Calculated results with some random noise added

We ran approximate HSE06 on the V_F defect paired with substitutional Y on the Ca site at nearest-neighbour distance in CaF2 in Fm-3m and found that its +1/0 thermodynamic level below the CBM is 1.97 eV.

We ran approximate HSE06 on the nearest-neighbour pair of an empty Mo lattice site and the N-on-S substitution in bulk 2H-MoS2 (remark: the host may rearrange around N_S–v_Mo(-2); the host may rearrange around N_S–v_Mo(-3); N_S–v_Mo(-3) may not be converged; N_S–v_Mo can rearrange into a lower defect) and found that its transition level below conduction band (-2/-3) is 0.37 eV.